Surrogate-model predictions

With ML-estimated r2SCAN+rVV10, we obtain for CuPd (110)/Ta-terminated tungsten carbide-structured TaN (10−12) (remark: this method has passed no lab check, and failed one on pairs that react) an ideal work of separation of 4.12 J m-2.
Calculations on orthorhombic TiGe2 (010) on hexagonal Na3As (10-10) with ML-estimated r2SCAN+rVV10 (remark: this method failed a lab check: work of separation) yield an ideal work of separation of 0.88 J m-2.